crystal	symmetry	method	largest energy harvesting figure of merit e31,f²/ε [GPa]
CdIn2Se3S	P1	ML-r²SCAN+rVV10 and r²SCAN	1.0
GaAlSi2As2	Pmn2_1	ML-r2SCAN meta-GGA	0.2
ZnPdSnF6	P312	ML-r²SCAN+U and HSE06	2.0
Sc2MnMgO6	R3	ML-PBEsol+U	1.9
BiTiVO6	P1	ML-r2SCAN meta-GGA	1.4
V8BrO16F7	P-6	ML-r2SCAN meta-GGA	1.9
Cd5OTe4	I-4m2	ML-r2SCAN meta-GGA	0.5
SrP	P-62m	ML-r²SCAN+rVV10 and r²SCAN	0.2
NiCO4	P2_1	ML-r²SCAN+U and HSE06	0.5
BaSrScAlO5	Ima2	ML-r2SCAN meta-GGA	3.0
AgCa2GaSe4	I-42m	ML-r²SCAN+rVV10 and r²SCAN	9.9
CsVP2S7	C2	ML-r²SCAN and HSE06	1.5
Ca12YGe3O32	P21	ML-r²SCAN+U and HSE06	1.0
MgTiO3	P321	ML-r2SCAN meta-GGA	1.3
YCuCdAs2	P3m1	ML-r2SCAN meta-GGA	2.5
Ba6Pr3In3Te10S5	Pm	ML-r2SCAN meta-GGA	0.3
sodium iodate (NaIO3)	R3c	ML-r2SCAN meta-GGA	4.7
ZnIn2TeSe3	P1	ML-r²SCAN+rVV10 and r²SCAN	0.5
CdHgSi2As4	I-4	ML-r2SCAN meta-GGA	0.2
MgInGaTe4	I-4	ML-r²SCAN+rVV10 and r²SCAN	0.2
Ba3CaMg2Te2O12	R3m	ML-r2SCAN meta-GGA	0.3
Ba2InAlO5	Ima2	ML-r2SCAN meta-GGA	4.0
InAlV2O8	I-4m2	ML-r2SCAN meta-GGA	1.1
LaAl7Ga3P3O24	R32	ML-r2SCAN meta-GGA	5.5
Mg2CdHgS4	I-42m	ML-r2SCAN meta-GGA	1.9
Be2Zr2As3P	C2	ML-r²SCAN+rVV10 and r²SCAN	0.6
BaZnSbTe4	C2	ML-r²SCAN+U and HSE06	1.6
Li2BeSiS4	I-42m	ML-r2SCAN meta-GGA	0.7
K4Na2AsP	P-6m2	ML-r²SCAN+rVV10 and r²SCAN	0.1
Zr11SbO24	P1	ML-r²SCAN+U and HSE06	9.1
InPO2S2	C2	ML-r²SCAN+rVV10 and r²SCAN	3.1